| Crystal | Theory | Remark | Separation work [J/m^2] |
|---|---|---|---|
| film of cubic KZnF3(100) on tetragonal ZnGa2Te4(100) | ML-r2SCAN+rVV10 | this method failed a lab check | 0.29 |
| film of tetragonal Sn(100) on hexagonal MoP(10-10) | ML-r2SCAN+rVV10 | this method failed a lab check | 1.37 |
| P63/mmc Al5C3N(0001) on P-3m1 BaMg2P2(10-11) | ML-r2SCAN+rVV10 | this method failed a lab check | 0.70 |
| film of NaCl-type NaH(100) on trigonal Ag2BaS2(0001) | ML-r2SCAN+rVV10 | this method failed a lab check | 0.70 |
| film of tetragonal Hf3Te2(001) on rhombohedral Sb2Te3(0001) | ML-r2SCAN+rVV10 | this method failed a lab check | 0.31 |
| film of rhombohedral Ba2NF(10-14) on orthorhombic Ni2Si(001) | ML-r2SCAN+rVV10 | this method failed a lab check | 2.05 |
| Cmcm MgTi2O5(110) on F-43m AlSb(110) | ML-r2SCAN+rVV10 | this method failed a lab check | 0.70 |
| Im-3m W(110) on P4/mmm MnIr(110) | ML-r2SCAN+rVV10 | this method failed a lab check | 5.66 |
| P63/mmc Na3P(0001) on P-3c1 Mg4Nb2O9(0001) | ML-r2SCAN+rVV10 | this method failed a lab check | 1.37 |
| R3m NiS(11-20) on P-3m1 CaMg2N2(0001) | ML-r2SCAN+rVV10 | this method failed a lab check | 1.13 |
| film of body-centered cubic Nb(110) on rhombohedral CdCN2(01-12) | ML-r2SCAN+rVV10 | this method failed a lab check | 2.27 |
| P63/mmc Sr(0001) on R3c Ag3AsSe3(11-20) | ML-r2SCAN+rVV10 | this method failed a lab check | 2.11 |
| film of monoclinic SrBi2O4(100) on rhombohedral Al2O3(01-12), coincidence cell 3 | ML-r2SCAN+rVV10 | this method failed a lab check | 0.74 |
| film of hexagonal Sr(0001) on tetragonal TlInTe2(110) | ML-r2SCAN+rVV10 | this method failed a lab check | 1.25 |
| Pm-3m LaZn(100) on Fm-3m BaSe(100) | ML-r2SCAN+rVV10 | this method failed a lab check | 0.86 |
| film of high-temperature BaSiO3(001) on hexagonal MoSe2(0001) | ML-r2SCAN+rVV10 | this method failed a lab check | 0.33 |